Surrogate-model predictions

ML-predicted HSE06 predicts that the 0 state of interstitially diffusing Te in Al2O3 (corundum) has a migration barrier of 1.46 eV. surrogate HSE06 gives carbon replacing an oxygen atom next to a copper atom occupying a lanthanum site in hexagonal La2O3 a pair binding energy (C_O(+6) + Cu_La(0) → C_O–Cu_La(+6)) of 1.9 eV. ML-predicted HSE06 gives interstitial Mn as a nearest neighbour of the Ca_Hf substitutional defect in monoclinic HfO2 a binding energy (Fermi level at the host's own trapped hole's level) of 0.57 eV. ML-predicted HSE06 predicts that Li on Zr's site next to W on Zr's site in baddeleyite (ZrO2) has a charge-conserving binding energy for Li_Zr(-3) + W_Zr(+2) → Li_Zr–W_Zr(-1) of 1.62 eV. ML-predicted HSE06 gives Re on Ga's site next to Zr on Ga's site in β-Ga2O3 a binding energy in the neutral charge state of 0.15 eV. surrogate HSE06 gives interstitial Co paired with a N_i interstitial in silicon a complex binding energy for total charge 0 of 1.56 eV. ML-HSE06 predicts that interstitial Be next to interstitial Be in diamond (remark: shallow levels aren't counted) has a ε(+1/0) − E_V of 3.41 eV. surrogate HSE06 predicts that the 1NN complex of the C interstitial with one I atom in place of a host O atom in α-quartz SiO2 (P3221) (remark: shallow levels aren't counted) has a E(+2/+1) − E_VBM of 1.95 eV. surrogate HSE06 predicts that the 1NN complex of substitutional Si on the Al site with Se substituting for N in wurtzite AlN has a pair binding energy for a Fermi level at mid-gap of -0.6 eV. ML-estimated HSE06 predicts that Mg at a site normally held by C paired with F at a site normally held by C at nearest-neighbour distance in 4H-SiC (P63mc) (remark: shallow levels aren't counted) has a location of ε(0/-1) above the valence band edge of 1.91 eV. surrogate HSE06 predicts that P at a Ge site paired with S at a Ge site in diamond-cubic Ge (Fd-3m) (remark: shallow levels aren't counted) has a transition level above valence band (+1/-1) of 0.74 eV. estimated HSE06 gives the Ca-on-In substitution directly beside C substituting for O in bixbyite In2O3 a binding energy (positive if they attract) (C_O(+2) + Ca_In(-1) → C_O–Ca_In(+1)) of 1.18 eV.